Machine-learning estimates, not calculations

InP(100) (F-43m)/GaAs(100) (F-43m) by ML-r2SCAN+rVV10 -> work of separation W_sep 2.44 J/m2